Compound; Symmetry; Case; Method; Remark; Result
CoRu2O4; C2/m; (30-1) surface; ML-r²SCAN; -; adsorption energy of F by r2SCAN -0.74 eV
Tl2UPu2S6; C2/m, monoclinic; -; ML-r2SCAN+rVV10; -; electron effective mass 7.5 electron masses
Cs5Rb3Ni2P2H6Au2; P-1, triclinic; -; ML-r2SCAN+rVV10; -; hole mass 5.9 m_e
crystalline CaHfN2 on amorphous Al2O3; -; -; ML-r²SCAN; "a learned potential made the glass; this method failed a lab check"; effective work function 3.74 eV
C4H8Br4STe; P-1, triclinic; -; ML-r2SCAN+rVV10; -; electron effective mass 1.54 electron masses
Lu3ZrB5; R32, rhombohedral; -; ML-r²SCAN; -; formation energy -0.68 eV per atom
Al-ended Ti2AlN(0001) covered by Al(111); -; -; ML-r2SCAN+rVV10; this method failed a lab check; work of separation 2.15 J/m²
MgBeSc2O5; Pbam, orthorhombic; (010) facet, from the bulk band edges; ML-HSE06; -; ionization energy 7.08 eV
ZnBe3Te4; P-43m, cubic; Li dopant on a Zn site (Li(Zn)); ML-HSE06; further charges may be stable; transition level above valence band (0/-1) 0.09 eV
CaNi3AlB; P6/mmm, hexagonal; (11-20) facet; ML-r²SCAN; -; surface energy 1.81 J/m²
IrCoPtSn; Pmmn, orthorhombic; (122) facet; ML-r²SCAN; -; adsorption energy of O by r2SCAN 0.39 eV
SnCu2Zn; Pmmn, orthorhombic; -; ML-r²SCAN; -; plasma frequency 6.62 eV